Estimated by a model fitted to DFT

[ML-estimated r2SCAN+rVV10] P63/mmc RhTe (10-10) covered by Im-3m Li (110): separation work = 1.97 J/m²
[ML-estimated r2SCAN+rVV10] P-3m1 La2O3 (0001) covered by C2/c ZrMo2O8 (20-1): separation work = 1.5 J/m²
[ML-estimated r2SCAN+rVV10] I-42d CuAlSe2 (101) covered by R-3m PdCoO2 (01-12) (remark: this method failed a lab check: work of separation): separation work = 1.44 J/m²
[ML-estimated r2SCAN+rVV10] R-3c LaCuO3 (11-20) covered by P63/mmc Ti3AlC2 (0001): separation work = 7 J/m²
[ML-estimated r2SCAN+rVV10] Pm-3m TlBr (110) covered by Fddd Sc2Te3 (001): separation work = 0.63 J/m²
[ML-estimated r2SCAN+rVV10] P2/c ScTaO4 (110) covered by Pna21 CdP2 (100): separation work = 0.48 J/m²
[ML-estimated r2SCAN+rVV10] Cd(0001) on ZnTiO3(10−14) (ilmenite structure) (remark: this method failed a lab check: a work of adhesion's change between two substrates): ideal work of separation (W_sep) = 0.6 J/m²
[ML-estimated r2SCAN+rVV10] P213 PdGa (100) covered by Fd-3m HfW2 (100): separation work = 3.73 J/m²
[ML-estimated r2SCAN+rVV10] Pnma ThS2 (100) covered by F-43m InP (100): separation work = 1.24 J/m²
[ML-estimated r2SCAN+rVV10] P-62m Pt2Ge (10-10) covered by Pbam Y4C5 (110): separation work = 2.94 J/m²
[ML-estimated r2SCAN+rVV10] R-3m Sr3P2O8 (01-12) covered by Pnma Cr3C2 (001) (remark: this method failed a lab check: work of separation): separation work = 1.28 J/m²
[ML-estimated r2SCAN+rVV10] P42/mnm TiO2 (101) covered by R-3m TlBiS2 (10-14): separation work = 0.78 J/m²
[ML-estimated r2SCAN+rVV10] R-3m As (0001) covered by I4/mcm CoSn2 (101): separation work = 0.72 J/m²
[ML-estimated r2SCAN+rVV10] Pm-3m YPd3(100) on Cmce LaOS(201) (remark: this method failed a lab check: work of separation): separation work = 2.24 J/m²
[ML-estimated r2SCAN+rVV10] I41md NbAs (001) covered by I4/m Nb4N5 (001): separation work = 3.94 J/m²
[ML-estimated r2SCAN+rVV10] P42/ncm AuBr (001) covered by R-3m PtCoO2 (0001) (remark: this method failed a lab check: work of separation): separation work = 1.24 J/m²
[ML-estimated r2SCAN+rVV10] I4/mcm Ta5Si3(101) on P-62m Pt2Ge(11-21): separation work = 4.27 J/m²
[ML-estimated r2SCAN+rVV10] W (110)/fluorite-structured BaF2 (110) (remark: this method failed a lab check: a work of adhesion's change between two substrates): ideal work of separation (W_sep) = 0.61 J/m²
[ML-estimated r2SCAN+rVV10] Ia-3 Tm2O3 (110) covered by F-43m ErNiSb (110): separation work = 1.73 J/m²
[ML-estimated r2SCAN+rVV10] Cmmm BiTi8O7 (010) covered by P3121 IrGe4 (0001): separation work = 2.01 J/m²
[ML-estimated r2SCAN+rVV10] P63/mmc Re (0001) covered by P6/mmm YB2 (11-20): separation work = 3.68 J/m²
[ML-estimated r2SCAN+rVV10] Fd-3m Ge (110) covered by I4/mmm Sr2TiO4 (001): separation work = 0.81 J/m²
[ML-estimated r2SCAN+rVV10] P42/mnm TaO2(100) on P63/mmc TiSe(10-10): separation work = 0.67 J/m²
[ML-estimated r2SCAN+rVV10] R-3c Ni3C (11-23) covered by I4/m Hf5Te4 (110): separation work = 2.36 J/m²